Neither calculated nor measured, every value below is a machine-learned model's estimate of what the named method would find. Some random noise has been added.

Here the pair binding energy (neutral pair from neutral constituents, positive if bound) for a complex of substitutional nitrogen and substitutional vanadium in diamond cubic Si (Fd-3m, cubic) is given by surrogate HSE06 as 2.3 eV.
Surrogate HSE06 predicts the pairing energy for neutral pair from neutral constituents (positive = bound) for a vacancy of In next to interstitial Na in bixbyite In2O3 (Ia-3) to be 4.3 eV.
In the case of the Hf_i-Co_Si complex in Si-I, the pairing energy for neutral defects (isolated defects minus complex) from surrogate HSE06 is 2.1 eV.
Question: For the dopant-decorated vacancy ZnBV in diamond cubic Si (No. 227) (remark: all defects neutral), what is the cumulative binding energy in surrogate HSE06? Answer: 2.7 eV.
Our surrogate r2SCAN estimate of the relaxed film-substrate work of separation for a layer of Cu(111) on a substrate of MnP-structured NiGe(111) with 13.5 atoms of Cr per square nanometre sandwiched between them (remark: not checked against measurements) is 3.0 J/m2.
For the segregation energy (negative when the best interface site is more stable than a site inside the semiconductor) of an extra O atom between lattice sites in the interfacial region of Lu/Si(110) (remark: an idealized interface), surrogate r2SCAN yields -2.01 eV.
For the binding energy (neutral pair from neutral constituents, positive means attraction) for a substitutional Cl dopant paired with a substitutional Cr dopant (Cl_Si–Cr_Si) in diamond cubic Si, the surrogate HSE06 value is about 2.1 eV.
The predicted interfacial work of separation for Rh(111) in contact with Hf-ended orthorhombic perovskite-structured SrHfO3(101) across an interface containing 8.3e14 F atoms per square centimetre (remark: not checked against measurements), using surrogate r2SCAN, is about 1.3 J/m2.
Within surrogate HSE06, the binding energy (positive if they attract) (between neutral defects) for Cr on Mo's site next to interstitial Cu in 2H-MoS2 (P63/mmc) comes to 0.95 eV.
In surrogate r²SCAN+rVV10, the relaxed separation energy per unit area associated with Cu(001) in contact with α-MoB-structured MoB(112) across an interface containing 5.2 atoms/nm² of F (remark: this method has passed no lab check, and failed one on pairs that react) is 1.8 J/m2.
For the AgMg(110)/N-ended ε-Fe2N-structured Ta2N(11-21) interface with 10.8 atoms of O per square nanometre (remark: not checked against measurements), the surrogate r2SCAN relaxed work of adhesion is 1.4 J/m2.
For the Cr/SiGe(100) heterointerface hosting substitutional C (remark: an idealized interface), surrogate r2SCAN gives the interfacial segregation energy (energy at the preferred interface site, taking the semiconductor interior as zero) as -1.9 eV.
